Estimated by a model fitted to DFT

YSe(100)/Ni3P(110) was studied in ML-estimated r2SCAN+rVV10, where its ideal work of separation (W_sep) equals 2.1 J/m^2.

Within ML-estimated r2SCAN+rVV10, P2O5(100)/cubic ZrO2(110) is found to have an ideal work of separation (W_sep) of 0.6 J/m^2.